Near room temperature, the ML-estimated second-order elastic constant C33 of Be2GeS4 is 150 GPa. The ML-estimated elastic constant C33 of HoMo2CB2 is roughly 382 GPa.